Estimates for ideal, clean interfaces

At the estimated r2SCAN+rVV10 level, P63/mmc ScTe(10-13) on P-6m2 MoP(0001) shows a work of separation of 2.98 J m⁻². At the estimated r2SCAN+rVV10 level, cubic SiC2N4(100) on orthorhombic YF3(010) shows a work of separation of 0.63 J m⁻².